Within ML-r²SCAN+rVV10, B₀.₇P₀.₁₇La₀.₁₃O₁.₆₇ glass (remark: a learned potential made the glass) is found to have a formation energy per atom of -2.69 eV/atom. Within ML-r²SCAN+rVV10, amorphous La47Al38Na15 oxide (remark: a learned potential made the glass) is found to have a formation energy per atom of -3.37 eV/atom. Within ML-DFT (r2SCAN), glassy Co₀.₄₂B₀.₃₄Ni₀.₂₄ (remark: a learned potential made the glass) is found to have a formation energy per atom of -0.05 eV/atom. B₀.₅₅Si₀.₂₆Ge₀.₁₉O₁.₇₂ glass was studied in ML-r²SCAN+rVV10 (remark: a learned potential made the glass), where its formation energy per atom equals -2.48 eV/atom. amorphous Hf63Ta37 oxide was studied in ML-r²SCAN+rVV10 (remark: a learned potential made the glass), where its formation energy per atom equals -3.46 eV/atom. Within ML-r²SCAN+rVV10, Ba₀.₅₉Al₀.₄₁O₁.₂ glass (remark: a learned potential made the glass) is found to have a formation energy per atom of -3.15 eV/atom. Te₀.₅₅P₀.₂S₀.₁₅Al₀.₁ glass was studied in ML-r²SCAN+rVV10 (remark: a learned potential made the glass), where its formation energy per atom equals -0.09 eV/atom. S₀.₄₁Ge₀.₃₂As₀.₂₇ glass was studied in ML-r²SCAN+rVV10 (remark: a learned potential made the glass), where its formation energy per atom equals -0.11 eV/atom. SnInZnOx glass (Sn:In:Zn = 43:30:27) was studied in ML-r²SCAN+rVV10 (remark: a learned potential made the glass), where its formation energy per atom equals -1.72 eV/atom. amorphous Te57N43 was studied in ML-DFT (r2SCAN) (remark: a learned potential made the glass), where its formation energy per atom equals 0.09 eV/atom. Within ML-r²SCAN+rVV10, Bi₀.₅₁B₀.₃₉P₀.₁O₁.₆ glass (remark: a learned potential made the glass) is found to have a formation energy per atom of -1.91 eV/atom. Hf₀.₅₅Zn₀.₃₈Ge₀.₀₇O₁.₆₂ glass was studied in ML-r²SCAN+rVV10 (remark: a learned potential made the glass), where its formation energy per atom equals -2.93 eV/atom. Hf₀.₈Al₀.₁₄Nb₀.₀₆Ox glass was studied in ML-r²SCAN+rVV10 (remark: a learned potential made the glass), where its formation energy per atom equals -3.62 eV/atom. amorphous W46B38Ti16 oxide was studied in ML-r²SCAN+rVV10 (remark: a learned potential made the glass), where its formation energy per atom equals -2.44 eV/atom. Within ML-r²SCAN+rVV10, boron indium oxynitride glass (B₀.₅₆In₀.₄₄O₁.₀₉₁N₀.₂₇₃) (remark: a learned potential made the glass) is found to have a formation energy per atom of -1.88 eV/atom. Within ML-r²SCAN+rVV10, amorphous Ge51Al42Sr7 oxynitride with 36% N (remark: a learned potential made the glass) is found to have a formation energy per atom of -1.82 eV/atom.